Surrogate-model predictions

| Formula | System | Method | Remark | Transition level above valence band (0/-2) [eV] |
|---|---|---|---|---|
| GaAs (gallium(III) arsenide) | vacancy–lithium defect pair (V_As–Li_i) | ML-estimated HSE06 | shallow levels aren't counted | 1.24 |